tetragonal AgF6Nb (P42/mcm) was studied in ML-r2SCAN meta-GGA, where its m_e* equals 10.0 mₑ.

Within ML-r2SCAN+rVV10 with HSE06 band edges, TiN(001) on a HfO2(111) (baddeleyite type) substrate is found to have a barrier height Φ_Bn of 1.05 eV.

Within ML-r2SCAN+rVV10, P-6m2 NbN(10-10) on Cmcm HfGe2(010) (remark: this method failed a lab check) is found to have an interfacial work of separation of 2.46 J/m2.

orthorhombic CaS4Sc2 (Pnma) was studied in ML-r2SCAN meta-GGA (remark: without LO-TO splitting), where its highest-frequency Γ mode without LO–TO splitting equals 387 1/cm.

orthorhombic Ag2FO4PZn (Fdd2) was studied in ML-r2SCAN+U, where its valence-band hole effective mass equals 4.6 mₑ.

2L-CrOCl was studied in ML-r2SCAN+rVV10 (remark: this method failed a lab check), where its work of adhesion equals 0.238 J/m2.

Within ML-r2SCAN meta-GGA, orthorhombic Cl3Nb2O13Tl (Ima2) is found to have a m_e* of 4.2 mₑ.

Within ML-HSE06 hybrid DFT, a (112) slab of orthorhombic CsHgSmTe3 (Cmcm) (from the bulk band edges) (remark: 4f levels left out) is found to have a valence band maximum below the vacuum level of 4.86 eV.

The (0001) surface of La2RhMg3 (P63/mmc) was studied in ML-r2SCAN meta-GGA, where its electron work function equals 2.73 eV.

Within ML-r2SCAN meta-GGA, cubic BiCl5Mg2 (Im-3m) is found to have an ε_∞ of 3.56.

La20.6Zr8.8Ti3.7Hf3.7O63.2 glass was studied in ML-r2SCAN meta-GGA (remark: a learned potential made the glass), where its static dielectric constant equals 24.5.

tetragonal GaLaPt2Si (P4/nmm) was studied in ML-r2SCAN meta-GGA, where its K_0 equals 140 GPa.

The (-111) surface of AuSnPSe3 (P-1) was studied in ML-r2SCAN+rVV10, where its surface energy per unit area equals 0.28 J/m2.

Within ML-r2SCAN+rVV10 with HSE06 band edges, tetragonal Ca4Sb2O(001)/orthorhombic Pb3O4(100) is found to have a valence band step from Pb3O4 to Ca4Sb2O of 1.69 eV.

tetragonal FeMnNb12PtRh (I-4m2) was studied in ML-r2SCAN meta-GGA, where its modulus of rigidity equals 79 GPa.

Ta6Nb5Zn (I-4m2) was studied in ML-r2SCAN meta-GGA, where its ΔE_f equals 0.02 eV/atom.

Within ML-RPBE, a (010) slab of orthorhombic As3P5Sr2 (Ibam) is found to have a RPBE ΔE_ads(*O) of -0.26 eV.

Within ML-HSE06 + spin-orbit coupling, the junction between GaAsSb (50% Sb) and AlGaP (62.5% Al) grown on In0.0625Al0.9375As0.875Sb0.125(001) (remark: this method failed a lab check) is found to have a valence band step from Al0.625Ga0.375P to GaAs0.5Sb0.5 of 1.07 eV.

A Nb_Ti center in tetragonal O5S2Sm2Ti2 (I4/mmm) was studied in ML-HSE06 hybrid DFT (remark: further charges may be stable; 4f levels left out), where its (+/0) thermodynamic transition level above the valence band edge equals 1.87 eV.

amorphous Hf39Al37Ti24 oxide was studied in ML-r2SCAN+rVV10 (remark: a learned potential made the glass), where its elastic modulus (E) equals 147 GPa.

Within ML-r2SCAN meta-GGA, BaRh4P (I-4) (remark: without LO-TO splitting) is found to have a highest-frequency Γ mode without LO–TO splitting of 370 1/cm.

A (100) slab of cubic N16TaZr15 (Im-3m) was studied in ML-RPBE, where its RPBE ΔE_ads(*H) equals -0.57 eV.

Within ML-r2SCAN meta-GGA, tetragonal IrRh3Zn2 (P4/mmm) is found to have a K_0 of 229 GPa.

Within ML-r2SCAN with HSE06 band edges, OsB2 on AlN(000-1) (remark: this method failed a lab check) is found to have a barrier height Φ_Bn of 1.84 eV.

tetragonal AuPd5Sb (P4/mmm) was studied in ML-r2SCAN meta-GGA, where its K_0 equals 155 GPa.

A N_O center in monoclinic BO12S3Y (C2/c) was studied in ML-r2SCAN with HSE06 band edges (remark: further charges may be stable), where its (+/0) thermodynamic transition level above the valence band edge equals 1.25 eV.

Within ML-r2SCAN meta-GGA, SrAl2ZrO6 (Cmcm) is found to have an electronic dielectric permittivity ε_el (r2SCAN meta-GGA) of 3.20.

Within ML-r2SCAN meta-GGA, the (100) surface of ScZr2Cu3 (P4/mmm) is found to have a hydrogen adsorption energy calculated with the r²SCAN functional of -1.01 eV.

Within ML-r2SCAN meta-GGA, BaCa3 deposited on a-ZrO2 (remark: a learned potential made the glass) is found to have an unrelaxed W_sep of 3.18 J/m2.

A Sr_Ga center in cubic AlAs8Ga7 (F-43m) (under the most favorable growth conditions for the defect) was studied in ML-r2SCAN with HSE06 band edges (remark: further charges may be stable), where its E_form (E_F at midgap) equals 2.72 eV.

Rh(001) on a Li-ended γ-LiAlO2-structured LiAlO2(101) substrate was studied in ML-r2SCAN+rVV10 (remark: this method failed a lab check), where its interfacial work of separation equals 0.99 J/m2.

hexagonal Al5C3N(0001)/cubic C(110) was studied in ML-r2SCAN+rVV10 with HSE06 band edges, where its valence band step from C to Al5C3N equals 0.27 eV.